Rough figures, taken from calculations and perturbed at random.

In the case of the H–Al complex (Hᵢ–Al(Hf)) in monoclinic HfO₂ (P2₁/c), the binding energy (positive if they attract) (between neutral defects) from approximate HSE06 hybrid DFT is 5.63 eV.
Based on approximate HSE06 hybrid DFT, the binding energy (positive if they attract) (between neutral defects) for Ga on In's site next to W on In's site in bixbyite In2O3 (Ia-3) is estimated at about 0.2 eV.
For the binding energy (positive if they attract) (between neutral defects) for the H–B complex (Hᵢ–B(Si)) in zinc-blende Si₀.₅Ge₀.₅ (F4̄3m, ordered mixed crystal) (remark: B_Si–H_i(0) can rearrange into a lower defect; B_Si(-1) can rearrange into a lower defect), the approximate HSE06 hybrid DFT value is 2.2 eV.
Note on As on Si's site next to P on Si's site in zinc-blende SiGe (F-43m, an ordered alloy) (remark: As_Si–P_Si(+1) can rearrange into a lower defect; As_Si–P_Si can rearrange into a lower defect; P_Si(+1) can rearrange into a lower defect): binding energy (positive if they attract) (between neutral defects) with approximate HSE06 hybrid DFT is -0.1 eV.
Next is the Sn–B complex (Sn(Si)–B(Si)) in diamond cubic Si, where approximate HSE06 hybrid DFT puts the binding energy (positive if they attract) (between neutral defects) at 0.2 eV.
